Estimated by a model fitted to DFT

At the ML-predicted HSE06 level, Ge on the In site paired with S replacing an O atom in bixbyite In2O3 in Ia-3 shows a binding energy of the +3 complex of -0.08 eV.
According to ML-HSE06, K on Zr's site next to Ti on Zr's site in baddeleyite (ZrO2) has a binding energy evaluated at the conduction band's bottom of -0.3 eV.
At the ML-estimated HSE06 level, Se occupying one O site adjacent to the O vacancy in monoclinic HfO2 shows a binding energy (positive if they attract) (Se_O(+2) + v_O(+2) → Se_O–v_O(+4)) of 0.47 eV.
According to ML-HSE06, the Al_Ge-Cu_i pair in germanium has a neutral-state association energy of 1.17 eV.
At the ML-predicted HSE06 level, substitutional Sc on the Ga site in the first coordination shell of interstitial As in zinc-blende GaAs shows a fixed-charge binding energy for Sc_Ga(0) + As_i(+1) → Sc_Ga–As_i(+1) of 0.35 eV.
According to ML-estimated HSE06, F on O's site next to Sr on In's site in crystalline InGaZnO4, with Ga and Zn ordered in rows has an energy released by the reaction F_O(+1) + Sr_In(0) → F_O–Sr_In(+1) of 0.38 eV.
At the ML-predicted HSE06 level, Ag on Ga's site next to Be on Ga's site in hexagonal GaN shows a neutral binding energy of 0.71 eV.
According to estimated HSE06, the Zn-on-Al substitution next to Si on the Al sublattice in wurtzite AlN has an energy lowering upon pairing, Si_Al(+1) + Zn_Al(-1) → Si_Al–Zn_Al(0) of 0.64 eV.
According to ML-predicted HSE06, the In_Hf-V_Zr complex in HfZrO4 in Pc (an ordered alloy) has an energy released by the reaction In_Hf(-1) + v_Zr(-2) → In_Hf–v_Zr(-3) of 0.08 eV.
According to ML-predicted HSE06, the Li_Y-V_Y complex in bixbyite Y2O3 has a binding energy (positive if they attract) (Li_Y(0) + v_Y(0) → Li_Y–v_Y(0)) of 1.8 eV.
According to ML-estimated HSE06, the nearest-neighbour configuration of Al substituting for Si and Mg substituting for Si in silicon has a binding energy associated with Al_Si(-1) + Mg_Si(+1) → Al_Si–Mg_Si(0) of 1.24 eV.
At the ML-estimated HSE06 level, Ti occupying one Si site adjacent to one Sc atom in place of a host Si atom in β-Si3N4 shows a binding energy evaluated at the valence band's top of 0.33 eV.
According to ML-predicted HSE06, Se occupying one O site and a single Ca atom replacing Al on neighbouring sites in α-Al2O3 has a binding energy of the +4 complex of 2.28 eV.
At the ML-predicted HSE06 level, an interstitial Fe atom as a nearest neighbour of substitutional F on the O site in monoclinic Ga2O3 shows an energy gain upon F_O(+1) + Fe_i(+2) → F_O–Fe_i(+3) of -0.8 eV.
At the ML-HSE06 level, substitutional Al on the Si site with the C interstitial as its nearest neighbour in α-quartz SiO2 in P3221 shows a fixed-charge binding energy (q = -1) of 0.4 eV.
At the ML-HSE06 level, a single As atom replacing Ge next to the La-on-Ge substitution in rutile GeO2 shows a binding energy (positive if they attract) (between neutral defects) of 3.62 eV.
According to ML-predicted HSE06, a complex of an aluminum atom occupying a zinc site and a hafnium atom occupying a zinc site in ZnTe in F-43m has a pair binding energy at total charge +1 of 0.15 eV.
According to ML-predicted HSE06, the C_O-La_Zn pair in wurtzite ZnO has a Fermi-level-dependent binding energy at mid-gap of 0.11 eV.
At the ML-estimated HSE06 level, the nearest-neighbour configuration of the Sc-on-B substitution and a single O atom replacing N in h-BN in P63/mmc shows a fixed-charge binding energy for O_N(0) + Sc_B(-1) → O_N–Sc_B(-1) of 3.1 eV.